Every entry in this file is a machine-learned estimate of what the listed functional would return, not a calculated or measured result. Some random noise has been added.

This section concerns a film of Al(001) on rock salt-structured LiF(001) with a sheet density of 2.8e14 P atoms per cm² at the interface (remark: not checked against measurements), whose relaxed work of separation (cost per unit area of detaching the film, with the impurity on the more favourable face) in ML-predicted r2SCAN is about 0.1 J/m^2.
Q: What is the ML-predicted r2SCAN relaxed work of separation (impurity left on the energetically preferred surface) for an overlayer of NiAl(110) on MnP-structured NiSi(111) with B impurities at 4.4e14 cm⁻² at the buried interface (remark: not checked against measurements)? A: 2.5 J/m^2.
Within ML-predicted r2SCAN+rVV10, the relaxed separation work for an overlayer of Ru(0001) on fluorite-structured CdF₂(111) with F at a coverage of 1/2 ML at the buried interface (remark: this method failed a lab check: a work of adhesion's change between two substrates) comes to about 1.4 J/m^2.
Our ML-predicted r2SCAN estimate of the work of separation (relaxed separated slabs minus the joined interface, per unit area, with the impurity on its preferred side) for the Cr(110)/rock salt-structured VC(110) interface after the addition of 9.6 atoms/nm² of O (remark: not checked against measurements) is about 1.5 J/m^2.
In this work, the interfacial work of separation (both surfaces relaxed, impurity retained by the one that binds it more strongly) for V-ended A15-structured V₃Si(111) covered first with O impurities at 5.3e14 cm⁻² and then with Zn(0001) (remark: not checked against measurements) at the ML-predicted r2SCAN level is 1.0 J/m^2.
With ML-predicted r2SCAN, the work of separation (relaxed, with the impurity staying on whichever surface gives the lower energy) for Au(001) on ζ-Fe2N-structured W₂C(101) with 9.4e14 atoms/cm² of P between them (remark: not checked against measurements) is about 1.1 J/m^2.
If ML-predicted r2SCAN+rVV10 is used for the Pt(111)-on-O-ended delafossite-structured PtCoO₂(0001) interface carrying 4.2 atoms of S per square nanometre (remark: this method has passed no lab check, and failed one on pairs that react), the resulting relaxed work of adhesion is about 0.4 J/m^2.
Property: relaxed film-substrate work of separation; system: a layer of CuPd(110) on a substrate of Sr-ended cubic perovskite-structured SrVO₃(001) with 1.2e15 atoms/cm² of Cl sandwiched between them (remark: this method has passed no lab check, and failed one on pairs that react); ML-predicted r2SCAN+rVV10 value: 1.6 J/m^2.
Note on TaN-ended TaN(0001) (ε-TaN type) covered first with 0.86 ML of C and then with Sc(0001) (remark: this method has passed no lab check, and failed one on pairs that react): impurity-modified work of separation with ML-predicted r2SCAN+rVV10 is about 1.64 J/m^2.
In the ML-predicted r2SCAN description of the CuPd(110)/anti-anatase-structured Mo₂N(001) interface after the addition of F at 6.9 atoms per nm² (remark: not checked against measurements), the relaxed work of separation is 0.8 J/m^2.
ML-predicted r2SCAN+rVV10 relaxed interfacial work of separation for Os(0001) on Fe2P-structured Pd₂Si(112̄1) with 5.6 Ti atoms per square nanometre where the two meet (remark: this method has passed no lab check, and failed one on pairs that react): 4.0 J/m^2.
The ML-predicted r2SCAN relaxed separation work (lower of the values for leaving the impurity on the film or on the substrate) for a film of Pb(001) on Ta-ended aluminium diboride-structured TaB₂(0001) with N at an areal density of 9.1 nm^-2 at the interface (remark: not checked against measurements) is 0.9 J/m^2.
If you need the interfacial work of separation (both surfaces relaxed, impurity retained by the one that binds it more strongly) for a layer of Na(110) on a substrate of TaN-ended TaN(0001) (ε-TaN type) with 2.1 C atoms per square nanometre sandwiched between them (remark: not checked against measurements), ML-predicted r2SCAN gives about 1.40 J/m^2.
